Calculated results with some random noise added

- germanium, +2 state of interstitially diffusing Hf, unpaired electrons: 2: approximate HSE06 kinetic barrier to long-range diffusion (in all three dimensions) 1.34 eV
- LaAlO3 (space group R-3c), interstitial N atom, q = -1, rhombohedral: approximate r2SCAN diffusion barrier (in all three dimensions) 1.21 eV
- ZrSiO4 (space group I41/amd), migration of interstitial Ca, zircon-type, charge +2: approximate HSE06 migration enthalpy (along [0 0 1]) 0.36 eV
- bixbyite In2O3, +1 state of Au atom at an interstitial site: approximate r2SCAN energy barrier for diffusion (excluding formation) (in all three dimensions) 0.64 eV
- zinc-blende GaP, vacancy-assisted Be on Ga sites (with V_Ga) [-4]: approximate r2SCAN (remark: The guest and the vacancy have formal charges of one sign, so they may repel, and be kept together only by the definition) migration barrier (in all three dimensions) 2.19 eV
- Pt (space group Fm-3m), substitutional Nb on the Pt sublattice diffusing with a Pt vacancy, fcc: approximate r2SCAN (remark: The lowest form has the vacancy as far from the guest as the definition allows, so they may repel, and be kept together only by the definition) kinetic barrier to long-range diffusion (in all three dimensions) 2.47 eV
- litharge-type SnO, +3 state of Al interstitial: approximate r2SCAN (remark: The lowest form's or the saddle's largest moves, in the smaller cell and then in HSE06, add up to over 0.8 Å, so HSE06's value is less sure) energy barrier for diffusion (excluding formation) (within the (0 0 1) plane) 1.99 eV
- monoclinic HfO2, +3 state of In on interstitial sites: approximate HSE06 migration energy (within the (-1 0 2) plane) 2.74 eV
- TiC, Au on Ti moving with a neighbouring V_Ti, rock-salt: approximate r2SCAN (remark: The search reached its limit of time before it had tried every likely hop, so a lower path is likelier than usual; The C atoms round a vacancy of Ti can bond to each other in many ways, of which a search meets only some) migration energy (in all three dimensions) 6.13 eV
- β-Ga2O3, Ta_i carrying total charge +3: approximate HSE06 (remark: In r2SCAN a form with the displaced host atom further from the guest, or the host further rearranged, lies up to 0.5 eV below the lowest compact form) rate-limiting migration barrier (along [0 0 1]) 1.57 eV
- CdTe (space group F-43m), interstitial Be with charge +2, zinc-blende: approximate HSE06 migration barrier (in all three dimensions) 1.15 eV
- Sc2O3 (space group Ia-3), Ga in interstitial configuration [+1], bixbyite: approximate r2SCAN migration barrier (in all three dimensions) 1.29 eV
- zinc-blende InP, mobile interstitial Sb, q = +1: approximate HSE06 migration barrier (in all three dimensions) 1.02 eV
- HfSiO4 (space group I41/amd), diffusing Pd interstitials in charge state +2, zircon-type: approximate r2SCAN kinetic barrier to long-range diffusion (along [0 0 1]) 0.68 eV
- MgO (space group Fm-3m), Na migration by the vacancy mechanism, rock-salt, on Mg's site, paired with a vacancy of Mg, charge -3: approximate r2SCAN (remark: The guest and the vacancy have formal charges of one sign, so they may repel, and be kept together only by the definition) migration barrier (in all three dimensions) 1.86 eV
- SiO2 (space group P3221), +1 state of Ga atom at an interstitial site, α-quartz: approximate r2SCAN energy barrier for diffusion (excluding formation) (along [0 0 1]) 0.39 eV